Estimated by a model fitted to DFT

We ran ML-estimated r²SCAN+rVV10 on a Ru2Si(010) [Pnma]/HfSi2(010) [Cmcm] junction and found that its work of separation is 4.44 J/m². We ran ML-estimated r²SCAN+rVV10 on C2/c Ba2ZnO3(001) on Fm-3m MgO(100) and found that its work of separation is 0.83 J/m².